Predictions of a model fitted to DFT for real and hypothetical materials.

Compound  Symmetry  System  Method  Remark  E_vac − E_VBM [eV]
CuAc2O4(001)  Cmce, No. 64  from the bulk band edges  ML-HSE06 hybrid DFT  -  5.3
SrCoTi2O6  C2/c  (11-1) surface, from the bulk band edges  ML-r²SCAN+U  -  5.6
Zr2HfCa2BaN6(010)  P-1, No. 2  from the bulk band edges  ML-r2SCAN meta-GGA  -  2.9
Pb6Se5S(301)  Pnma, No. 62  from the bulk band edges  ML-r²SCAN+rVV10  -  4.7
MgBa3O4(0001)  P-6m2, No. 187  from the bulk band edges  ML-HSE06 hybrid DFT  -  3.8
Sn2RaO3(1-10)  P1, No. 1  from the bulk band edges  ML-r2SCAN meta-GGA  -  3.9
MgO  Fm-3m  (100) surface, from the bulk band edges  ML-r2SCAN meta-GGA  -  5.4
TlTbO2  R-3m  (10-14) surface, from the bulk band edges  ML-HSE06 hybrid DFT  4f levels left out  4.6
Lu2CaO4(100)  Pnma, No. 62  from the bulk band edges  ML-HSE06 hybrid DFT  -  5.0
CuBaSF(105)  Immm, No. 71  from the bulk band edges  ML-r2SCAN meta-GGA  -  3.3
Ba2VO6P(100)  C2/m, No. 12  from the bulk band edges  ML-HSE06 hybrid DFT  -  5.1
ErCrO5H(10-4)  P21/c, No. 14  from the bulk band edges  ML-HSE06 hybrid DFT  4f levels left out  8.6